## BaMgLuBiO6 in Pc, monoclinic
ML-DFT-r2SCAN results
static relative permittivity: 18

## Na2Ni3Cl2F6 in C2, monoclinic
ML-r²SCAN+U results
remark: without LO-TO splitting
highest phonon wavenumber at q = 0 (without LO–TO splitting): 462 cm^-1